| compound | symmetry | case | functional | remark | result |
|---|---|---|---|---|---|
| barium nickel hydride (Ba$_2$NiH$_6$) | R3m | - | ML-DFT-r2SCAN | - | E$_f$ -0.50 eV atom⁻¹ |
| film of IrSn on AlGaAs$_2$(001) | - | - | ML-DFT-r2SCAN | - | interface energy 0.86 J/m² |
| CsHfSbTe | R3m | - | ML-r2SCAN+rVV10 | - | estimated band gap 0.06 eV |
| La2MgPb9 | P4/mmm | - | ML-DFT-r2SCAN | - | E$_f$ -0.33 eV atom⁻¹ |
| Fe$_3$NbGa$_2$ intermetallic | P4/mmm | (110) facet | ML-DFT-r2SCAN | - | surface energy σ 1.74 J/m² |
| P4/nmm PrOCl(001) on Pnma CsPbBr3(010), fit 2 | - | - | ML-r2SCAN+rVV10 with HSE06 band edges | 4f levels left out | valence band lineup (film measured from the substrate) -2.00 eV |
| Ba$_9$Ga$_2$Hf$_6$O$_{23}$F$_2$ | I$\bar{4}$m2 | - | ML-DFT-r2SCAN | - | estimated band gap 4.34 eV |
| amorphous germanium-tellurium-selenium (14 at.% Ge, 10 at.% Te and 76 at.% Se) | - | - | ML-r2SCAN+rVV10 | a learned potential made the glass | Young's modulus 13.5 GPa |
| Na3TlV2O8 | P-3m1 | - | ML-DFT-r2SCAN | - | m$_h$* 3.3 m_e |
| amorphous Fe69B18Si5Pb8 | - | - | ML-DFT-r2SCAN | a learned potential made the glass | energy of formation from the elements 0.09 eV atom⁻¹ |
| NiGe2 | Pnnm | (210) surface | ML-DFT-r2SCAN | - | surface energy σ 1.01 J/m² |
| amorphous boron-nitrogen-sulfur-hydrogen (6 at.% B, 7 at.% N, 84 at.% S and 3 at.% H, ρ = 2.153 g/cm³) | - | - | ML-r2SCAN+rVV10 | a learned potential made the glass | energy of formation from the elements 0.12 eV atom⁻¹ |